Approximate values from a learned model for materials that may not exist (not calculations).

amorphous SiO2–La2O3–SrO (51.5 mol% SiO2, 17 mol% La2O3, 31.6 mol% SrO); ML-r²SCAN (remark: a learned potential made the glass); estimated band gap Eg including band-tail states: 4.36 eV
amorphous Ge45Se55 (at.%); ML-HSE (remark: a learned potential made the glass); estimated gap without tail states: 1.97 eV
amorphous Si19Sb21Se38Te22; ML-r2SCAN+D3 (remark: a learned potential made the glass); estimated gap without tail states: 1.62 eV
amorphous As27Sb16S57 (at.%); ML-HSE (remark: a learned potential made the glass); estimated gap without tail states: 2.45 eV
amorphous Si72Y21Sc7 oxynitride with 19% N; ML-HSE (remark: a learned potential made the glass); estimated band gap Eg including band-tail states: 4.75 eV
amorphous SiO2–MgO (93 mol% SiO2, 7 mol% MgO); ML-HSE (remark: a learned potential made the glass); estimated band gap Eg including band-tail states: 6.00 eV
amorphous Ge8As21S71 (at.%); ML-HSE (remark: a learned potential made the glass); estimated gap without tail states: 2.94 eV
amorphous Sc0.81La0.16Al0.03O1.31N0.13; ML-HSE (remark: a learned potential made the glass); estimated band gap Eg including band-tail states: 4.15 eV
amorphous SiO2–La2O3–Ta2O5 (71 mol% SiO2, 18.1 mol% La2O3, 11 mol% Ta2O5); ML-HSE (remark: a learned potential made the glass); estimated band gap Eg including band-tail states: 5.45 eV
amorphous Al62As29Y9 oxide; ML-HSE (remark: a learned potential made the glass); estimated band gap Eg including band-tail states: 4.97 eV
amorphous Si0.6Al0.33Y0.07O0.9N0.6; ML-r²SCAN (remark: a learned potential made the glass); estimated band gap Eg including band-tail states: 3.46 eV
amorphous Si0.7Ta0.24Al0.06O1.6N0.33; ML-r²SCAN (remark: a learned potential made the glass); estimated band gap Eg including band-tail states: 2.76 eV
amorphous Ge13As2Te21Se64 (at.%); ML-r2SCAN+D3 (remark: a learned potential made the glass); estimated gap without tail states: 1.39 eV
amorphous Ta2O5–SiO2–Sc2O3 (35.9 mol% Ta2O5, 43.8 mol% SiO2, 20.3 mol% Sc2O3); ML-r²SCAN (remark: a learned potential made the glass); estimated band gap Eg including band-tail states: 3.87 eV
amorphous Sc0.37Si0.27Mg0.27Y0.09O0.85N0.44; ML-HSE (remark: a learned potential made the glass); estimated band gap Eg including band-tail states: 3.92 eV
amorphous Si86Sc14 oxide; ML-HSE (remark: a learned potential made the glass); estimated band gap Eg including band-tail states: 5.94 eV